Approximate values from a learned model for materials that may not exist.

Calculations on the hexagonal CdS (11-20)/tetragonal Zr3GeO8 (001) heterointerface with ML-r2SCAN+rVV10 with HSE06 band edges yield a VBO (CdS relative to Zr3GeO8) of 1.99 eV.
Calculations on the tetragonal AlGaAs2 (100) [zincblende (110)]/orthorhombic CaTiO3 (010) heterointerface with ML-r2SCAN+rVV10 with HSE06 band edges yield a VBO (AlGaAs2 relative to CaTiO3) of 3.28 eV.
Calculations on the chalcopyrite MgGeAs2 (001)/antifluorite Na2O (111) heterointerface with ML-r2SCAN+rVV10 with HSE06 band edges yield a VBO (MgGeAs2 relative to Na2O) of 0.54 eV.
With ML-r2SCAN+rVV10 with HSE06 band edges, we obtain for R-3m LiRhO2(0001) on F-43m ZnSe(110) a VBO (LiRhO2 relative to ZnSe) of 1.39 eV.
Calculations on the cubic GaSb (110)/trigonal CaIr2P2 (10-10) heterointerface with ML-r2SCAN+rVV10 with HSE06 band edges yield a VBO (GaSb relative to CaIr2P2) of -0.13 eV.
Calculations on the rock-salt CdO (100)/spinel Mg2GeO4 (110) heterointerface with ML-r2SCAN+rVV10 with HSE06 band edges yield a VBO (CdO relative to Mg2GeO4) of 1.22 eV.
With ML-r2SCAN+rVV10 with HSE06 band edges, we obtain for F-43m AlAs(110) on P4/nmm LaOBr(001) a VBO (AlAs relative to LaOBr) of 2.08 eV.
Calculations on the rhombohedral Ba2PCl (10-14)/chalcopyrite CuAlTe2 (001) heterointerface with ML-r2SCAN+rVV10 with HSE06 band edges yield a VBO (Ba2PCl relative to CuAlTe2) of 0.23 eV.
Calculations on the ferroelectric orthorhombic ZrO2 (110)/monoclinic As2Se3 (010) heterointerface with ML-r2SCAN+rVV10 with HSE06 band edges yield a VBO (ZrO2 relative to As2Se3) of -1.71 eV.
Calculations on the trigonal CaMg2Sb2 (0001)/defect chalcopyrite ZnIn2Se4 (100) heterointerface with ML-r2SCAN+rVV10 with HSE06 band edges yield a VBO (CaMg2Sb2 relative to ZnIn2Se4) of 1.81 eV.
Calculations on the orthorhombic SrCO3 (001)/stannite Ag2ZnSnS4 (001) heterointerface with ML-r2SCAN+rVV10 with HSE06 band edges yield a VBO (SrCO3 relative to Ag2ZnSnS4) of -1.68 eV.
Calculations on the monoclinic Ba2Bi2O5 (100)/rhombohedral GeTe (11-20) heterointerface with ML-r2SCAN+rVV10 with HSE06 band edges yield a VBO (Ba2Bi2O5 relative to GeTe) of -2.10 eV.
Calculations on the monoclinic As2Te3 (100)/hexagonal GaS (0001) heterointerface with ML-r2SCAN+rVV10 with HSE06 band edges yield a VBO (As2Te3 relative to GaS) of 1.23 eV.
Calculations on the trigonal Sm2O2S (01-11)/cubic SiGe (110) heterointerface with ML-r2SCAN+rVV10 with HSE06 band edges (remark: 4f levels left out) yield a VBO (Sm2O2S relative to SiGe) of -2.54 eV.
Calculations on the rhombohedral CdCN2 (01-12)/chalcopyrite CuBS2 (101) heterointerface with ML-r2SCAN+rVV10 with HSE06 band edges yield a VBO (CdCN2 relative to CuBS2) of -0.79 eV.
Calculations on the β-K2SO4 (100)/α-CdP2 (110) heterointerface, lattice match 2 with ML-r2SCAN+rVV10 with HSE06 band edges yield a VBO (K2SO4 relative to CdP2) of -3.05 eV.
With ML-r2SCAN+rVV10 with HSE06 band edges, we obtain for the trigonal CaZn2As2 (0001)/trigonal SrSb2O6 (10-11) heterointerface a VBO (CaZn2As2 relative to SrSb2O6) of 4.00 eV.
With ML-r2SCAN+rVV10 with HSE06 band edges, we obtain for P21/c LaTaO4(100) on P-4m2 AlGaAs2(100) [zincblende (110)], fit 2 a VBO (LaTaO4 relative to AlGaAs2) of -3.88 eV.
With ML-r2SCAN+rVV10 with HSE06 band edges, we obtain for the cubic Li3Sb (111)/tetragonal AlInAs2 (100) [zincblende (110)] heterointerface a VBO (Li3Sb relative to AlInAs2) of 0.74 eV.
Calculations on Cmc21 K2S3(110) on P42/mnm MgCl2(101) with ML-r2SCAN+rVV10 with HSE06 band edges yield a VBO (K2S3 relative to MgCl2) of 3.45 eV.
Calculations on the tetragonal Sr2TiO4 (110)/cuprite Cu2O (110) heterointerface with ML-r2SCAN+rVV10 with HSE06 band edges yield a VBO (Sr2TiO4 relative to Cu2O) of -1.96 eV.
With ML-r2SCAN+rVV10 with HSE06 band edges, we obtain for the hexagonal MoSe2 (0001)/tetragonal WO3 (001) heterointerface a VBO (MoSe2 relative to WO3) of 1.94 eV.
With ML-r2SCAN+rVV10 with HSE06 band edges, we obtain for the orthorhombic Sr2In2O5 (100)/monoclinic HfS3 (001) heterointerface a VBO (Sr2In2O5 relative to HfS3) of 0.97 eV.
Calculations on the cubic AlAs (110)/orthorhombic Ca2SnO4 (010) heterointerface with ML-r2SCAN+rVV10 with HSE06 band edges yield a VBO (AlAs relative to Ca2SnO4) of 2.51 eV.